| crystal | space group | theory | remark | result |
|---|---|---|---|---|
| Tm$_2$Fe$_3$As$_4$Se$_{12}$ | Amm2 | ML-r²SCAN | - | ρ$_{0λ}$ product 153 ×10⁻¹⁶ Ω m² |
| Th3P4-type Th$_3$As$_4$ | - | ML-r2SCAN+rVV10 | - | vibrational zero-point energy 24 meV/atom |
| NaLiAs$_2$O$_3$F$_6$ | I4/mcm | ML-r²SCAN | - | 12 component of the elastic stiffness tensor in Voigt notation 27 GPa |
| CsK$_2$Ag$_3$As$_2$ | R$\bar{3}$m | ML-r²SCAN | - | V/N 29 Å³ per atom |
| BaSrSb | F$\bar{4}$3m | ML-r²SCAN | - | cohesion energy 3.2 eV/atom |
| Fe$_3$AlN$_4$ | Cm | ML-r2SCAN shifted to the HSE06 gap | - | long-wavelength Δn 0.12 |
| Sr$_6$InAg$_{18}$Sn$_2$ | P3m1 | ML-r²SCAN | - | bulk modulus under hydrostatic loading 57 GPa |
| TiMo$_2$Ni | Fm$\bar{3}$m | ML-r²SCAN | - | energy of the lowest non-ferromagnetic order relative to the ferromagnetic state 2 meV per magnetic atom |
| HgMn | P-3m1 | ML-r²SCAN | - | F$_{vib}$ including zero-point energy at 200 K -26 meV/atom |
| K2CdSiS4 | Fddd | ML-r2SCAN+rVV10 | - | density 2.8 g cm⁻³ |
| Zr$_4$AlZn | I422 | ML-r²SCAN | - | Im ε$_{inter}$ at ħω = 1.5 eV 26 |
| Sc4HfLa | P4/mmm | ML-r²SCAN | - | DOS(E$_F$) (with SOC) 1.2 per eV per atom |
| Pd$_3$Ge$_2$S$_2$ | R$\bar{3}$m | ML-r²SCAN | - | bandwidth of hyperbolic dispersion 0.00 eV |
| AgBiSn$_2$Se$_4$ | P2/m | ML-r²SCAN | - | Poisson's ratio 0.32 |
| Al$_3$Sc (111) coating on B-terminated TiB$_2$ (0001) | - | ML-r2SCAN+rVV10 | this method failed a lab check | W$_{adh}$ (upper limit 2 × metal surface energy) 3.0 J/m2 |
| Y3Si7Al2 | P2/m | ML-r²SCAN | - | product of bulk resistivity and mean free path (ρ$_{0λ}$) along the optimal axis 17 ×10⁻¹⁶ Ω m² |